Surrogate-model predictions

I-42d CuInSe2(101) on P42/m La2Pd2O5(100) / ML-estimated r2SCAN+rVV10 / interface separation energy: 1.1 J/m2
Pna21 CdP2(110) with a Pa-3 FeS2(100) overlayer / ML-estimated r2SCAN+rVV10 / interface separation energy: 0.7 J/m2
Fd-3m LaRu2(111) with a P-3m1 Ta2C(0001) overlayer / ML-estimated r2SCAN+rVV10 / interface separation energy: 3.3 J/m2
P-62m CaAgAs(10-10) with a Fm-3m SrS(100) overlayer / ML-estimated r2SCAN+rVV10 / interface separation energy: 0.8 J/m2
P63mc AlN(10-10) with a P63/mmc WB2(0001) overlayer / ML-estimated r2SCAN+rVV10 (remark: this method failed a lab check: work of separation) / interface separation energy: 3.7 J/m2
Pnma YCuS2(100) with a Fm-3m Pt(111) overlayer / ML-estimated r2SCAN+rVV10 (remark: this method failed a lab check: work of separation) / interface separation energy: 1.9 J/m2
P-6m2 NbN(10-10) on P4/mmm MnPt(101) / ML-estimated r2SCAN+rVV10 / interface separation energy: 2.5 J/m2
P-62m CaAgAs(10-10) with a P63/mmc CrSb(0001) overlayer / ML-estimated r2SCAN+rVV10 (remark: this method failed a lab check: work of separation) / interface separation energy: 1.6 J/m2